Crystal; Theory; Remark; Result
NaSbO₃/KSbO₃ heterojunction, (001) orientation, at the in-plane lattice constant of SrTiO₃; an ML model of a dielectric-dependent hybrid with spin–orbit coupling; this method failed a lab check; valence band step from KSbO₃ to NaSbO₃ -0.4 eV
Pnma Ir₃Si₄(100)/Pnnm FeAs₂(010) junction; ML-r2SCAN+rVV10; this method failed a lab check; ideal work of separation 2.1 J/m^2
Ga₀.₀₆₂₅In₀.₉₃₇₅N/GaN heterojunction, (101̄0) orientation, at the in-plane lattice constant of GaN; ML-HSE06 with spin–orbit coupling; this method failed a lab check; valence band step from GaN to In₀.₉₃₇₅Ga₀.₀₆₂₅N 0.7 eV
TiN(100)/1L WSSe (Se side down) contact; ML-r2SCAN+rVV10 with HSE06 band edges; this method failed a lab check; n-type SBH 0.3 eV